Estimated by a model fitted to DFT

crystal; symmetry; system; method; result
zinc-blende GaAs; -; tungsten incorporated on the gallium sublattice complexed with an arsenic vacancy; estimated HSE06; pairing energy for W_Ga[+1] + V_As[+1] ⇌ (W_Ga-V_As)[+2] (positive means attraction) 1.03 eV
monoclinic ZrO2; P21/c; Al on Zr's site next to Ta on Zr's site; estimated HSE06; pairing energy for Al_Zr[0] + Ta_Zr[+1] ⇌ (Al_Zr-Ta_Zr)[+1] (positive means attraction) 0.14 eV
α-Al2O3; -; lithium incorporated on the aluminum sublattice complexed with hydrogen at an interstitial site; ML-estimated HSE06; pairing energy for Li_Al[−2] + H_i[−1] ⇌ (Li_Al-H_i)[−3] (positive means attraction) -0.65 eV
HfZrO4; Pc; interstitial Na next to interstitial Na, an ordered alloy; ML-estimated HSE06; pairing energy for Na_i[−1] + Na_i[+1] ⇌ (Na_i-Na_i)[0] (positive means attraction) 0.48 eV
BN; F-43m; phosphorus incorporated on the nitrogen sublattice complexed with vanadium at an interstitial site; ML-estimated HSE06; pairing energy for P_N[0] + vanadium_i[+2] ⇌ (P_N-vanadium_i)[+2] (positive means attraction) 0.5 eV
4H-SiC; -; gallium incorporated on the carbon sublattice complexed with nitrogen incorporated on the silicon sublattice; surrogate HSE06; pairing energy for Ga_C[0] + N_Si[+1] ⇌ (Ga_C-N_Si)[+1] (positive means attraction) 2.05 eV
diamond (C); -; substitutional nitrogen atom complexed with a substitutional palladium atom; ML-predicted HSE06; pairing energy for EF at the VBM (positive means attraction) 0.92 eV
beta-Ga2O3; C2/m; Hf on Ga's site next to Mn on Ga's site; surrogate HSE06; pairing energy for EF at the CBM (positive means attraction) 0.51 eV
3C-GaP; -; titanium incorporated on the gallium sublattice complexed with a gallium vacancy; estimated HSE06; pairing energy for Ti_Ga[0] + V_Ga[−3] ⇌ (Ti_Ga-V_Ga)[−3] (positive means attraction) 0.29 eV
α-quartz SiO2; -; arsenic incorporated on the silicon sublattice complexed with gallium incorporated on the oxygen sublattice; estimated HSE06; pairing energy for EF at midgap (positive means attraction) 3.53 eV
hafnium oxide HfO2; Pca21; zirconium incorporated on the hafnium sublattice complexed with fluorine at an interstitial site; surrogate HSE06; pairing energy for EF at midgap (positive means attraction) 0.07 eV
wurtzite ZnO; P63mc; Sc on Zn's site next to interstitial K; estimated HSE06; pairing energy for Sc_Zn[+1] + K_i[+1] ⇌ (Sc_Zn-K_i)[+2] (positive means attraction) -0.44 eV
rhombohedral LaAlO3; -; silicon incorporated on the aluminum sublattice complexed with yttrium incorporated on the aluminum sublattice; ML-HSE06; pairing energy for Si_Al[+1] + Y_Al[+1] ⇌ (Si_Al-Y_Al)[+2] (positive means attraction) 0.07 eV
2H-MoS2; P63/mmc; carbon incorporated on the sulfur sublattice complexed with gallium incorporated on the molybdenum sublattice; ML-predicted HSE06; pairing energy for C_S[−1] + Ga_Mo[−2] ⇌ (C_S-Ga_Mo)[−3] (positive means attraction) -0.18 eV
diamond cubic Si; Fd-3m; Au on Si's site next to Sc on Si's site; ML-estimated HSE06; pairing energy for Au_Si[−1] + Sc_Si[−1] ⇌ (Au_Si-Sc_Si)[−2] (positive means attraction) 0.74 eV
tetragonal SrTiO3; I4/mcm; Nb on Sr's site next to Zn on Ti's site; estimated HSE06; pairing energy for Fermi level at the host's own trapped hole's level (positive means attraction) 0.32 eV
alpha-GaN; -; yttrium incorporated on the gallium sublattice complexed with cobalt at an interstitial site; ML-HSE06; pairing energy for Y_Ga[0] + Co_i[+2] ⇌ (Y_Ga-Co_i)[+2] (positive means attraction) 0.22 eV
α-SnO; P4/nmm; C on O's site next to interstitial C; ML-HSE06; pairing energy for EF at midgap (positive means attraction) 1.73 eV
ZrSiO4; I41/amd; aluminum incorporated on the zirconium sublattice complexed with iron incorporated on the zirconium sublattice; ML-estimated HSE06; pairing energy for neutral defects (positive means attraction) 0.55 eV
rutile TiO2; P42/mnm; C on O's site next to interstitial Fe; ML-estimated HSE06; pairing energy for C_O[+4] + Fe_i[+2] ⇌ (C_O-Fe_i)[+6] (positive means attraction) 0.27 eV
C-type Y2O3; -; tellurium incorporated on the oxygen sublattice complexed with zinc incorporated on the yttrium sublattice; estimated HSE06; pairing energy for neutral defects (positive means attraction) 2.56 eV
cubic CaF2; -; germanium incorporated on the calcium sublattice complexed with silicon incorporated on the calcium sublattice; surrogate HSE06; pairing energy for Ge_Ca[+2] + Si_Ca[+2] ⇌ (Ge_Ca-Si_Ca)[+4] (positive means attraction) -0.38 eV
zinc-blende Si0.5Ge0.5; -; nitrogen incorporated on the germanium sublattice complexed with phosphorus incorporated on the silicon sublattice, an ordered alloy; ML-predicted HSE06; pairing energy for N_Ge[−1] + P_Si[+1] ⇌ (N_Ge-P_Si)[0] (positive means attraction) 1.22 eV
α-quartz GeO2; -; phosphorus incorporated on the oxygen sublattice complexed with nickel at an interstitial site; ML-HSE06; pairing energy for P_O[+1] + Ni_i[+2] ⇌ (P_O-Ni_i)[+3] (positive means attraction) -0.48 eV